Output of a DFT surrogate for materials that may not exist (not first-principles results):

Calculations on AgScZnS₃ [Pm] with ML-r2SCAN meta-GGA yield a shear modulus of 23 GPa.
Calculations on C₈H₁₀N₄NiO₆S₂ [P-1] with ML-r2SCAN+U+rVV10 yield a mean electron effective mass of 8 m_e.
With ML-r2SCAN meta-GGA, we obtain for Ni(SO₃)₂ [P2₁/c] an electronic permittivity of 3.4.
With ML-r2SCAN meta-GGA, we obtain for K3TcSe5 [P3121] a hole mass of 2.9 m_e.
With an ML model of a dielectric-dependent hybrid+SOC, we obtain for the β-AlInₓGa₁₋ₓO₃ (x = 0.5)/β-Al₀.₅In₀.₂₅Ga₁.₂₅O₃ heterojunction, coherently strained to (010)-oriented β-AlGaO₃ (remark: this method failed a lab check) a hole barrier from the first layer into the second of -0.1 eV.
Calculations on the (101) surface of Cr3Ni2 [I4/mmm] with ML-r2SCAN+rVV10 yield a surface energy of 2.7 J/m2.
Calculations on a-SiSrScON (18.8 at.% Si, 15.9 at.% Sr, 7.1 at.% Sc, 45.9 at.% O and 12.2 at.% N) with ML-r2SCAN meta-GGA (remark: a learned potential made the glass) yield a formation energy of -2.8 eV/atom.
Calculations on Tm₂Zn₈Ge₁₉RuPt₃ [I-42m] with ML-r2SCAN meta-GGA (remark: 4f levels left out) yield an estimated band gap of 0.0 eV.
With ML-r2SCAN+rVV10 with HSE06 band edges, we obtain for Cu(001) on SnO2(100) (rutile structure) an electron barrier of -0.3 eV.
Calculations on Fᵢ in Ti₄Ge₇TcF₃₂ [Pm] with ML-r2SCAN with HSE06 band edges (remark: further charges may be stable) yield a transition level above valence band (0/-1) of 1.3 eV.
With ML-r2SCAN meta-GGA, we obtain for the (010) surface of W2Co2AlGe [Pc] a work function of 4.6 eV.
With ML-r2SCAN meta-GGA, we obtain for TiTaSn₄ [I4/mcm] a phonon-limited resistivity at 300 K of 61 μΩ cm.